Estimated by a model fitted to DFT

At the ML-HSE06 level, a nearest-neighbor pair of substitutional La on the Hf sublattice and a F_O substitution in monoclinic HfO2 (space group P21/c) shows a pair binding energy for a Fermi level at the host's own trapped hole's level of 0.08 eV.
According to ML-estimated HSE06, S at a Si site paired with a Ti atom occupying a Si site in 4H-SiC (remark: shallow levels aren't counted) has a (0/-1) level measured from the valence band maximum of 2.9 eV.